Estimates, from a fitted model

Each compound, then its ML-estimated volume per atom [Å³]
Hf2La2O5S2 = 17.16
CaCs4Sn12Zn3 = 32.4
Ba2F10Na2OY2 = 14.90
B7N = 7.01
Y0.75Tb0.25AlSi (space group Cmcm) = 19.68
F8Ni2Pd = 11.58
Mn2Na3NbO6 = 11.76
CuGa2O3S = 13.51
Ge2Os2Tb = 17.58
NaP1.19S0.81 = 22.7
F5MnZr2 = 14.55
PrTlS2 = 27.5
Ca2MnO7Si2 = 13.01
Cs2F6GeK = 19.21
Cl6K3Sc = 29.2
Cl26HgMn3Na18 = 23.7
CuAs2F12 = 13.25
FMoNaO2 = 11.86
Ce2Co7Ga8 = 15.16
InNbRh = 17.44
IrSr2 = 31.8
YCr4Pt8 = 15.35
CsEr3Ga3 = 27.7
MnNaO4 = 14.11